Predictions of a model fitted to DFT for possibly hypothetical materials:

ML-r²SCAN run on Cd₁₄TiSe₁₆ (Pma2, No. 28) finished: r2SCAN electronic dielectric constant = 6.48
ML-r²SCAN and r²SCAN+rVV10 run on Rb3Tl3Sn2Br12 (Immm) finished: ε_∞ = 4.15
ML-r²SCAN run on samarium oxybromide (P4/nmm, No. 129) finished: ε_∞ = 4.13
ML-r²SCAN and r²SCAN+rVV10 run on In₈Si₇SnSe₂₄ (R3̄, No. 148) finished: ε_∞ = 8.1
ML-r²SCAN and HSE06 run on ordered Be₃Se₂.₅S₂.₅ (Pna2₁, No. 33) finished: ε_∞ = 5.82
ML-r²SCAN run on Ba₂AlSbS₅ (Pnma, No. 62) finished: ε_∞ = 5.16
ML-r²SCAN+U run on Si₃Mo₆PtO₂₆ (Fmm2, No. 42) finished: ε_∞ = 4.05
ML-HSE run on boron oxide (Pna2₁, No. 33) finished: ε_∞ = 2.80
ML-r²SCAN run on Tl3Sb4P3Pt3S18 (C2/m) finished: r2SCAN electronic dielectric constant = 7.75
ML-r²SCAN+U and HSE06 run on Na₂Ni₃Ag₄O₆ (Cc, No. 9) finished: ε_∞ = 5.21
ML-HSE run on K₂Rb₄BaSr₂O₆ (I4/mmm, No. 139) finished: ε_∞ = 2.97
ML-HSE run on CaIn₂SnN₄ (Pmn2₁, No. 31) finished: ε_∞ = 5.86
ML-r²SCAN run on potassium lutetium tetrafluoride (P2₁/c, No. 14) finished: ε_∞ = 2.09
ML-r²SCAN and r²SCAN+rVV10 run on MnLaAuS₃ (Cmcm, No. 63) finished: ε_∞ = 7.74
ML-HSE run on Sr₅Ir₂O₁₀ (C222₁, No. 20) finished: ε_∞ = 5.25
ML-r²SCAN run on ScGa7O12 (Cmcm) finished: r2SCAN electronic dielectric constant = 3.93
ML-HSE run on Cs₂Tl₃ZnIn₂Br₁₃ (I4/mcm, No. 140) finished: ε_∞ = 3.63
ML-r²SCAN0 run on calcium heptafluorotantalate (P2₁/m, No. 11) finished: ε_∞ = 2.25
ML-r²SCAN and r²SCAN+rVV10 run on CrGaSe₂ (P4₂/m, No. 84) finished: ε_∞ = 7.86
ML-r²SCAN run on Rb2Sb4S7 (P-1) finished: r2SCAN electronic dielectric constant = 6.34
ML-r²SCAN run on Ra₂NaSr₁₄Li₇Sb₈Se₈ (R3, No. 146) finished: r2SCAN electronic dielectric constant = 6.53
ML-HSE run on MgBeTe2 (Pmn21) finished: ε_∞ = 5.90
ML-r²SCAN and r²SCAN+rVV10 run on CaCl₂·2H₂O (C2/c, No. 15) finished: ε_∞ = 2.56
ML-HSE run on Mg₇Tl₇ZnCr₇Co₂F₄₈ (P1̄, No. 2) finished: ε_∞ = 2.47
ML-HSE06, on the structure from r²SCAN+U run on praseodymium aluminate (Pnma, No. 62) finished: ε_∞ = 4.04
ML-r²SCAN and r²SCAN+rVV10 run on Sr8AuP5 (I-4) finished: ε_∞ = 8.6
ML-r²SCAN and r²SCAN+rVV10 run on AsI3F6 (P-1) finished: ε_∞ = 3.35
ML-r²SCAN run on LuTeCl (C2/m, No. 12) finished: r2SCAN electronic dielectric constant = 5.19
ML-r²SCAN run on Cd2SnGeSb4 (I-4) finished: r2SCAN electronic dielectric constant = 18.2
ML-HSE06, on the structure from r²SCAN+U run on melilite-type Ba₂CuGe₂O₇ finished: ε_∞ = 3.08
ML-r²SCAN run on Zr2SnO6 (P21/c) finished: r2SCAN electronic dielectric constant = 4.54
ML-r²SCAN run on Li₂PaNpN₄ (I4̄m2, No. 119) finished: ε_∞ = 8.7